AcLa3Ti4O14 (space group P212121) was studied in ML-r²SCAN, where its hole mass equals 5.0 m_e.
Within ML-r²SCAN, tetragonal Lu₈N₆Th (space group P4/mmm) is found to have a phonon-limited resistivity at 300 K of 27.3 μΩ cm.
monoclinic Ir₅MgZr₄ (space group C2) was studied in ML-r²SCAN, where its predicted band gap equals 0.00 eV.
Within ML-r²SCAN, monoclinic Ge₅LaO₃₀Sb₁₅ (space group Pm) is found to have an electronic permittivity by r2SCAN of 4.72.
rhombohedral AgEuGeY (space group R3m) was studied in ML-r²SCAN, where its plasma frequency equals 1.91 eV.
hexagonal SrY₂Zn₆ (space group P6/mmm) was studied in ML-r²SCAN, where its predicted band gap equals 0.00 eV.
Within ML-r²SCAN, W₈₉Hf₁₁ metallic glass (remark: a learned potential made the glass; the modulus is about 15% above a fully relaxed glass's) is found to have a Young's modulus of 202 GPa.
the β-AlGaO₃/β-Ga₂O₃ heterojunction grown on β-Al₁.₂₅Ga₀.₇₅O₃(001) was studied in an ML model of a dielectric-dependent hybrid+SOC (remark: this method failed a lab check), where its electron barrier from the first layer into the second equals -1.03 eV.
Within ML-r²SCAN, orthorhombic Se₃SnTl₂ (space group Pnma) is found to have a predicted band gap of 0.97 eV.
rhombohedral Al₃Be₆Cu₉Ga₅Mg (space group R3m) was studied in ML-r²SCAN, where its shear modulus equals 68 GPa.
Within ML-r²SCAN, the a-SiO₂–Si₃Co interface (remark: a learned potential made the glass; this method failed a lab check) is found to have an effective work function of 4.29 eV.
Within ML-r²SCAN, tetragonal La₅OSi₃ (space group I4/mcm) is found to have a predicted band gap of 0.00 eV.
Within ML-r²SCAN, orthorhombic Ca₃P₄Zn₄ (space group Immm) is found to have a predicted band gap of 0.00 eV.
Within ML-RPBE, the tetragonal BI₂Ni₉(001) surface (space group P4/mmm) is found to have an adsorption energy of H by RPBE of -0.17 eV.
Cl on O's site in Sr2ZrTa2O9 (space group P21/c) was studied in ML-r2SCAN with HSE06 band edges (remark: further charges may be stable), where its transition level above valence band (+1/0) equals 4.56 eV.
Within ML-DD-RSH-CAM, Zr on In's site in MgIn2SnAs4 (space group I-42m) (remark: further charges may be stable) is found to have a transition level above valence band (+1/0) of 1.00 eV.